Estimates for ideal, clean interfaces

1. rock-salt HoS(100) deposited on hexagonal Nb4AlC3(0001): ML-r2SCAN+rVV10 work of separation 2.2 J m⁻²
2. monoclinic Ta2Te3(20-1) deposited on cubic BeS(100): ML-r2SCAN+rVV10 (remark: this method failed a lab check: work of separation) work of separation 0.3 J m⁻²
3. cubic Li2Se(111) deposited on orthorhombic Rb2PtS2(011): ML-r2SCAN+rVV10 work of separation 0.4 J m⁻²
4. cubic YMg(100) deposited on cubic HoTe(100): ML-r2SCAN+rVV10 work of separation 1.4 J m⁻²